At the ML-DFT-r2SCAN level, tetragonal Ta7V5OsW (P4/m) shows a plasma frequency of 4.3 eV.

At the ML-DFT-r2SCAN level, La4MgRh2Cu (P4/mmm) shows a plasma frequency of 3.9 eV.

According to ML-DFT-r2SCAN, Ca2PdIrGa4 (P-3m1) has a plasma frequency of 5.0 eV.

According to ML-DFT-r2SCAN, AgSn5 (Cmmm) has a plasma frequency of 8.3 eV.

At the ML-DFT-r2SCAN level, rhombohedral CoAuGe2 (R-3m) shows a plasma frequency of 4.1 eV.

According to ML-DFT-r2SCAN, trigonal ordered Sr0.5Ba0.5Pd2 (P3) has a plasma frequency of 1.8 eV.

At the ML-DFT-r2SCAN level, tetragonal Y3HfZr2Cu18 (I4/mmm) shows a plasma frequency of 3.5 eV.

According to ML-DFT-r2SCAN, monoclinic Ba3AgSn3 (C2/m) has a plasma frequency of 1.7 eV.

At the ML-DFT-r2SCAN level, Sc2RhAl3 (R-3m) shows a plasma frequency of 4.2 eV.

According to ML-DFT-r2SCAN, tetragonal ordered AgGa0.5Al0.5 (P4/mmm) has a plasma frequency of 8.3 eV.

According to ML-DFT-r2SCAN, rhombohedral TiMn3V10Ag3Te16 (R-3m) has a plasma frequency of 0.8 eV.

At the ML-DFT-r2SCAN level, trigonal Sr7Ca2 (P-31m) shows a plasma frequency of 2.2 eV.